Surrogate-model predictions

film of PtSn2(110) on HoMg(110); ML-r2SCAN+rVV10; work of interfacial separation 2.4 J m⁻²
film of YCo5(11-21) on Pd3S(110); ML-r2SCAN+rVV10; work of interfacial separation 3.5 J m⁻²
TiAl(101) coating on Zr-terminated CaZrO3(010); ML-r2SCAN+rVV10 (remark: this method failed a lab check: a work of adhesion's change between two substrates); work of separation (WoS) 1.9 J m⁻²
film of Ag(111) on PrMg(100); ML-r2SCAN+rVV10; work of interfacial separation 1.8 J m⁻²
film of Re(10-10) on AgGaSe2(110); ML-r2SCAN+rVV10 (remark: this method failed a lab check: work of separation); work of interfacial separation 2.3 J m⁻²
film of Ag3Sn(001) on Sb(0001); ML-r2SCAN+rVV10; work of interfacial separation 0.6 J m⁻²
Sr(001) coating on HfSi(111); ML-r2SCAN+rVV10 (remark: this method has passed no lab check, and failed one on pairs that react); work of separation (WoS) 1.5 J m⁻²
C2/m NbSb2(20-1) on Pm-3m TiRe(110); ML-r2SCAN+rVV10; work of interfacial separation 3.2 J m⁻²
P4/mmm TiAl(110) on Fdd2 PdF4(100); ML-r2SCAN+rVV10 (remark: this method failed a lab check: work of separation); work of interfacial separation 6.7 J m⁻²
P-3m1 Ta2C(0001) on P63/mmc LaSeF(0001); ML-r2SCAN+rVV10 (remark: this method failed a lab check: work of separation); work of interfacial separation 1.2 J m⁻²
film of Rb2PtS2(001) on Ge2Sb2Te5(0001); ML-r2SCAN+rVV10; work of interfacial separation 0.3 J m⁻²
P63/mmc AuSn(10-11) on Pm-3m ScPt3(110); ML-r2SCAN+rVV10; work of interfacial separation 3.1 J m⁻²
Pnma SrH2(001) on R-3m Sb2Te3(0001); ML-r2SCAN+rVV10; work of interfacial separation 0.4 J m⁻²
film of tetragonal MoO2(100) on SrTl(110); ML-r2SCAN+rVV10; work of interfacial separation 1.5 J m⁻²
film of hexagonal MoTe2(0001) on SrIn2P2(0001); ML-r2SCAN+rVV10; work of interfacial separation 0.7 J m⁻²
Fm-3m CaO(100) on Fm-3m Rb2PtCl6(110); ML-r2SCAN+rVV10; work of interfacial separation 0.3 J m⁻²